Surrogate-model predictions

alpha-quartz silicon(IV) oxide, Hf_{Si}–S_{O}; estimated HSE06; pairing energy for (Hf_{Si}-S_{O}) (q = -2) formed from Hf_{Si} (q = -1) + S_{O} (q = 0) + e⁻ (> 0 is attractive) 1.11 eV
gallium mononitride, F_{N}–C_{i}; ML-estimated HSE06; pairing energy for (F_{N}-C_{i}) (q = +2) formed from F_{N} (q = +2) + C_{i} (q = 0) (> 0 is attractive) 0.93 eV
alpha-aluminum(III) oxide (R-3c, No. 167), Be_{Al}–P_{Al}; ML-estimated HSE06; pairing energy for (Be_{Al}-P_{Al}) (q = -5) formed from Be_{Al} (q = -1) + P_{Al} (q = -4) (> 0 is attractive) -1.04 eV
monoclinic hafnium(IV) oxide (P21/c, No. 14), Na_{Hf}–Sr_{Hf}; ML-HSE06; pairing energy for neutral pair from neutral constituents (> 0 is attractive) 1.51 eV
gallium(III) antimonide, F_{Sb}–V_{Sb}; estimated HSE06; pairing energy for (F_{Sb}-V_{Sb}) (q = -1) formed from F_{Sb} (q = 0) + V_{Sb} (q = -1) (> 0 is attractive) 0.79 eV
disilicon dinitride oxide (Cmc21, No. 36), Ga_{Si}–N_{O}; ML-HSE06; pairing energy for EF at midgap (> 0 is attractive) -1.14 eV
magnesium monoxide, Cu_{Mg}–Y_{Mg}; ML-HSE06; pairing energy for neutral pair from neutral constituents (> 0 is attractive) 3.43 eV
monoclinic ZrO2 (P21/c), Ti on Zr's site next to interstitial Fe; surrogate HSE06; pairing energy for (Ti_{Zr}-Fe_{i}) (q = -1) formed from Ti_{Zr} (q = -1) + Fe_{i} (q = 0) (> 0 is attractive) 0.37 eV
elemental silicon, Cr_{i}–F_{i}; ML-estimated HSE06; pairing energy for neutral pair from neutral constituents (> 0 is attractive) 1.73 eV
wurtzite ZnO (P63mc), Ti on Zn's site next to interstitial Na; estimated HSE06; pairing energy for EF at the CBM (> 0 is attractive) -0.33 eV
cubic Y2O3 (Ia-3), interstitial Co next to interstitial O; estimated HSE06; pairing energy for (Co_{i}-O_{i}) (q = 0) formed from Co_{i} (q = +2) + O_{i} (q = -2) (> 0 is attractive) 1.53 eV
ceria (CeO2) (Fm-3m), Na on Ce's site next to interstitial K; ML-estimated HSE06; pairing energy for (Na_{Ce}-K_{i}) (q = +1) formed from Na_{Ce} (q = 0) + K_{i} (q = +1) (> 0 is attractive) 0.73 eV
2H-tungsten(IV) sulfide (P63/mmc, No. 194), Y_{W}–F_{i}; ML-HSE06; pairing energy for (Y_{W}-F_{i}) (q = -3) formed from Y_{W} (q = -2) + F_{i} (q = -1) (> 0 is attractive) -0.39 eV
germanium, N_{Ge}–K_{i}; ML-estimated HSE06; pairing energy for (N_{Ge}-K_{i}) (q = 0) formed from N_{Ge} (q = -1) + K_{i} (q = +1) (> 0 is attractive) 1.01 eV
tetragonal strontium titanium trioxide, C_{Sr}–V_{Ti}; ML-estimated HSE06; pairing energy for (C_{Sr}-V_{Ti}) (q = +3) formed from C_{Sr} (q = +3) + V_{Ti} (q = 0) (> 0 is attractive) 0.7 eV
ordered Hf0.5Zr0.5O2 (Pc, No. 7), Li_{Zr}–N_{O}, alloy in an ordered configuration; ML-predicted HSE06; pairing energy for (Li_{Zr}-N_{O}) (q = -4) formed from Li_{Zr} (q = -3) + N_{O} (q = -1) (> 0 is attractive) -0.79 eV
3C-carborundum, V_{Si}–F_{i}; estimated HSE06; pairing energy for (V_{Si}-F_{i}) (q = -1) formed from V_{Si} (q = 0) + F_{i} (q = -1) (> 0 is attractive) 2.61 eV
α-beryllium monoxide, In_{Be}–Cl_{i}; estimated HSE06; pairing energy for (In_{Be}-Cl_{i}) (q = +2) formed from In_{Be} (q = +1) + Cl_{i} (q = +1) (> 0 is attractive) -0.66 eV
indium monophosphide, Ba_{In}–V_{In}; estimated HSE06; pairing energy for (Ba_{In}-V_{In}) (q = -3) formed from Ba_{In} (q = -1) + V_{In} (q = -2) (> 0 is attractive) 0.21 eV
aluminium nitride, La_{Al}–Li_{Al}; ML-predicted HSE06; pairing energy for (La_{Al}-Li_{Al}) (q = -1) formed from La_{Al} (q = 0) + Li_{Al} (q = -1) (> 0 is attractive) 0.54 eV
romarchite (tin(II) oxide), C_{Sn}–Mg_{Sn}; ML-HSE06; pairing energy for (C_{Sn}-Mg_{Sn}) (q = +2) formed from C_{Sn} (q = +2) + Mg_{Sn} (q = 0) (> 0 is attractive) 0.55 eV
bixbyite diindium trioxide, Be_{In}–Hf_{In}; surrogate HSE06; pairing energy for neutral pair from neutral constituents (> 0 is attractive) 1.99 eV
2H-moly disulfide, Mn_{Mo}–Sn_{Mo}; ML-predicted HSE06; pairing energy for EF at the VBM (> 0 is attractive) 0.23 eV
β-gallium sesquioxide, Li_{Ga}–Mo_{Ga}; ML-HSE06; pairing energy for (Li_{Ga}-Mo_{Ga}) (q = -2) formed from Li_{Ga} (q = -2) + Mo_{Ga} (q = 0) (> 0 is attractive) 0.11 eV
BN (F-43m), Zn on B's site next to interstitial K; ML-predicted HSE06; pairing energy for neutral pair from neutral constituents (> 0 is attractive) 5.97 eV
hafnon (hafnium(IV) silicate), Sn_{Hf}–Sn_{Hf}; surrogate HSE06; pairing energy for EF at midgap (> 0 is attractive) -0.04 eV
zinc-blende SiGe (F-43m), As on Ge's site next to interstitial F, an ordered alloy; ML-HSE06; pairing energy for (As_{Ge}-F_{i}) (q = 0) formed from As_{Ge} (q = +1) + F_{i} (q = -1) (> 0 is attractive) 0.47 eV
β-trisilicon tetranitride, P_{N}–C_{i}; ML-predicted HSE06; pairing energy for (P_{N}-C_{i}) (q = 0) formed from P_{N} (q = 0) + C_{i} (q = 0) (> 0 is attractive) 1.2 eV
indium gallium zinc oxide (P2/m, No. 10), As_{Ga}–Si_{Ga}, alloy in an ordered configuration; ML-predicted HSE06; pairing energy for EF at midgap (> 0 is attractive) -0.56 eV
gallium monoarsenide, Cl_{As}–K_{Ga}; surrogate HSE06; pairing energy for neutral pair from neutral constituents (> 0 is attractive) 3.2 eV
alpha-quartz GeO2 (P3121), F on O's site next to Ti on Ge's site; surrogate HSE06; pairing energy for neutral pair from neutral constituents (> 0 is attractive) 0.34 eV
anatase titanium(IV) oxide (I41/amd, No. 141), Li_{Ti}–N_{O}; ML-estimated HSE06; pairing energy for (Li_{Ti}-N_{O}) (q = +2) formed from Li_{Ti} (q = -3) + N_{O} (q = +5) (> 0 is attractive) 2.7 eV